# ML estimates for materials that may not exist

With ML-DD-RSH-CAM, we obtain for Y_Al in Al1 Se6 Y1 Zn3 (R3, no. 146) (remark: further charges may be stable) a transition level above valence band (+1/0) of 0.45 eV.
With ML-r2SCAN with HSE06 band edges, we obtain for Ge vacancy in BaHfGe3O9 (P-6c2) (remark: further charges may be stable) a transition level above valence band (+1/0) of 1.92 eV.
Calculations on interstitial H in WMoSe4 (P-6m2) with ML-DD-RSH-CAM (remark: further charges may be stable) yield a transition level above valence band (+1/0) of 1.09 eV.
With ML-DD-RSH-CAM, we obtain for S vacancy in SrAg2GeS4 (P3121) (remark: further charges may be stable) a transition level above valence band (+1/0) of 0.77 eV.
With ML-r2SCAN with HSE06 band edges, we obtain for Mn_Fe in Fe3 O14 Sb1 Si2 Sr3 (P321, no. 150) (remark: further charges may be stable) a transition level above valence band (+1/0) of 2.22 eV.
Calculations on Vac_U in Na4 O5 U1 (I4/m, no. 87) with ML-r2SCAN with HSE06 band edges (remark: further charges may be stable) yield a transition level above valence band (+1/0) of 1.54 eV.
Calculations on interstitial O in Rb2Ba8Sc3Sb7O9 (I4/mcm) with ML-HSE06 (remark: further charges may be stable) yield a transition level above valence band (+1/0) of 0.03 eV.
With ML-HSE06, we obtain for O on F's site in HfF4 (P21/c) (remark: further charges may be stable) a transition level above valence band (+1/0) of 1.77 eV.
With ML-HSE06, we obtain for S_O in lanthanum rhodate (Pnma, no. 62) (remark: further charges may be stable) a transition level above valence band (+1/0) of 0.18 eV.
With ML-r2SCAN+rVV10 with HSE06 band edges, we obtain for interstitial H in WO(P2O7) (C2/m) (remark: further charges may be stable) a transition level above valence band (+1/0) of 2.63 eV.
Calculations on F_O in zirconium vanadate (R-3, no. 148) with ML-HSE06 (remark: further charges may be stable) yield a transition level above valence band (+1/0) of 2.98 eV.
With ML-r2SCAN with HSE06 band edges, we obtain for Se_P in Be1 P4 Si2 Zn1 (I-4, no. 82) (remark: further charges may be stable) a transition level above valence band (+1/0) of 1.86 eV.
Calculations on interstitial Te in AgSbTe2 (Pnma) with ML-r2SCAN+rVV10 with HSE06 band edges (remark: further charges may be stable) yield a transition level above valence band (+1/0) of 0.34 eV.
Calculations on P_Si in Al2 Fe3 Si3 (P-1, no. 2) with ML-r2SCAN with HSE06 band edges (remark: further charges may be stable) yield a transition level above valence band (+1/0) of 0.74 eV.
With ML-r2SCAN with HSE06 band edges, we obtain for O vacancy in K5AlW6O22 (C2) (remark: further charges may be stable) a transition level above valence band (+1/0) of 4.02 eV.
Calculations on Se_F in Al2 B2 F2 O6 Sn1 (I41/amd, no. 141) with ML-r2SCAN with HSE06 band edges (remark: further charges may be stable) yield a transition level above valence band (+1/0) of 1.37 eV.